Surrogate-model predictions

Calculations on the TaB(101)/CuPd(110) interface with surrogate r2SCAN+rVV10 (remark: this method has passed no lab check, and failed one on pairs that react) yield a work of separation of 3.83 J/m². Calculations on a cubic GaP(111)B/trigonal Tm2O2S(0001) junction with surrogate r2SCAN+rVV10 yield a work of separation of 0.97 J/m². With surrogate r2SCAN+rVV10, we obtain for a cubic ScSb(100)/α-Ta(110) junction a work of separation of 2.63 J/m². Calculations on a cubic Laves phase ZrW2(111)/CsCl-type HoRh(110) junction with surrogate r2SCAN+rVV10 yield a work of separation of 3.92 J/m². With surrogate r2SCAN+rVV10, we obtain for an orthorhombic Fe3Al2Si4(010)/tetragonal InBi(102) junction a work of separation of 1.75 J/m². Calculations on an orthorhombic HfSi2(010)/monoclinic InNbO4(110) junction with surrogate r2SCAN+rVV10 (remark: this method failed a lab check: work of separation) yield a work of separation of 2.4 J/m². Calculations on a B2 LiTl(100)/rock-salt ThGe(100) junction with surrogate r2SCAN+rVV10 yield a work of separation of 1.23 J/m². With surrogate r2SCAN+rVV10, we obtain for a tetragonal Hf2Si(101)/tetragonal LaCuOSe(101) junction (remark: this method failed a lab check: work of separation) a work of separation of 2.13 J/m². Calculations on a hexagonal Mg(0001)/body-centered cubic Nb(100) junction with surrogate r2SCAN+rVV10 yield a work of separation of 2.26 J/m². With surrogate r2SCAN+rVV10, we obtain for the Nb-terminated NbB2(0001)/CuPd(110) interface (remark: this method has passed no lab check, and failed one on pairs that react) a work of separation of 4.76 J/m². Calculations on the Ta2C(0001)/Fe(110) interface with surrogate r2SCAN+rVV10 (remark: this method has passed no lab check, and failed one on pairs that react) yield a work of separation of 5.47 J/m². With surrogate r2SCAN+rVV10, we obtain for an orthorhombic Ir3Si4(100)/orthorhombic VB(010) junction a work of separation of 4.78 J/m². With surrogate r2SCAN+rVV10, we obtain for a hexagonal AlN(10-10)/hexagonal LiO(10-10) junction a work of separation of 1.19 J/m². Calculations on P42/mnm IrO2(110) on Fm-3m KI(100) with surrogate r2SCAN+rVV10 (remark: this method failed a lab check: work of separation) yield a work of separation of 0.82 J/m². Calculations on a cubic LaCd(111)/NaCl-type PaAs(100) junction with surrogate r2SCAN+rVV10 yield a work of separation of 1.54 J/m². With surrogate r2SCAN+rVV10, we obtain for a tetragonal TiH2(101)/orthorhombic Ag3AsS4(010) junction (remark: this method failed a lab check: work of separation) a work of separation of 1.24 J/m². With surrogate r2SCAN+rVV10, we obtain for Fm-3m AcH2(110) on Im-3m Ta(110) a work of separation of 1.71 J/m². With surrogate r2SCAN+rVV10, we obtain for a cubic NbN(100)/cubic MgAg(100) junction a work of separation of 1.31 J/m². With surrogate r2SCAN+rVV10, we obtain for a rhombohedral NiS(02-21)/trigonal Co2AlSi2(01-11) junction a work of separation of 2.25 J/m². Calculations on a tetragonal ZrAl3(001)/K2NiF4-type Ba2ZrS4(001) junction with surrogate r2SCAN+rVV10 (remark: this method failed a lab check: work of separation) yield a work of separation of 0.81 J/m². Calculations on Sr(111) on LiNbO3(11−20) (lithium niobate structure) with surrogate r2SCAN+rVV10 (remark: this method failed a lab check: a work of adhesion's change between two substrates) yield a work of separation of 1.51 J/m². With surrogate r2SCAN+rVV10, we obtain for the LaAlO3(10−10)/Pd(001) interface (remark: this method failed a lab check: a work of adhesion's change between two substrates) a work of separation of 1.24 J/m². Calculations on a trigonal TiSe2(0001)/zircon GdVO4(100) junction with surrogate r2SCAN+rVV10 (remark: this method failed a lab check: work of separation) yield a work of separation of 0.33 J/m². Calculations on a Co2Si-type Ni2Ge(001)/orthorhombic Ca2Ge(001) junction with surrogate r2SCAN+rVV10 (remark: this method failed a lab check: work of separation) yield a work of separation of 2.38 J/m². With surrogate r2SCAN+rVV10, we obtain for a cubic TiIr3(110)/hexagonal CuScO2(11-20) junction (remark: this method failed a lab check: work of separation) a work of separation of 2.17 J/m². Calculations on an orthorhombic SrGd2O4(001)/rhombohedral GeTe(11-20) junction with surrogate r2SCAN+rVV10 yield a work of separation of 0.61 J/m². Calculations on a cubic LaMg(110)/tetragonal YSi2(103) junction with surrogate r2SCAN+rVV10 yield a work of separation of 2.02 J/m². With surrogate r2SCAN+rVV10, we obtain for a body-centered cubic Na(111)/cubic PbF2(110) junction (remark: this method failed a lab check: work of separation) a work of separation of 0.71 J/m². Calculations on an orthorhombic InGaN2(100) [wurtzite (11-20)]/tetragonal Cu2ZnSnSe4(100) junction with surrogate r2SCAN+rVV10 yield a work of separation of 1.21 J/m². Calculations on a rhombohedral ZnPdF6(0001)/hexagonal BaAgSb(0001) junction with surrogate r2SCAN+rVV10 yield a work of separation of 2.36 J/m². With surrogate r2SCAN+rVV10, we obtain for an orthorhombic Nb5B6(010)/orthorhombic Cd2GeAs4(001) junction (remark: this method failed a lab check: work of separation) a work of separation of 2.58 J/m². With surrogate r2SCAN+rVV10, we obtain for P4/mmm FeNi(101) on P63mc CdSe(0001)A (remark: this method failed a lab check: work of separation) a work of separation of 1.5 J/m².